Estimates, from a fitted model

For each compound: ML-estimated linear thermal expansion coefficient [×10⁻⁶ K⁻¹]; ML-estimated Young's modulus [GPa]; ML-estimated heat of formation [eV atom⁻¹]; ML-estimated Debye temperature [kelvin]
AlKSrF6: 19, 64, -3.9, 371
F (Fm-3m): 43, 9, -0.16, 159
K1.9Na0.1O: 30, 36, -1.3, 295
C4Ag2O3: 21, 35, -0.33, 243
SmF13: 29, 15, -1.2, 182
OCl2: 35, 14, 0.02, 158
Ta0.64V0.36 (Im-3m, No. 229): 7.3, 150, -0.03, 261
Mo0.52Co0.48: 9, 270, -0.03, 428
Nd8Si7O26: 11, 150, -3.6, 457
Gd2NiO4: 12, 180, -3.0, 378
InCeO3: 10, 160, -2.9, 399
PC: 10, 240, 0.12, 757
PbIrO4 (P21/c, No. 14): 12, 90, -0.9, 262
Eu3.6Sm0.4Bi3 (I-43d, No. 220): 17, 54, -1.1, 158
Os2Cd2Cl7: 18, 33, -0.8, 166
CoMgGeO4: 9, 200, -2.2, 602